LiSc2Pt2 (space group P4/mbm); ML-DFT-r2SCAN; elastic constant (C13) 90 GPa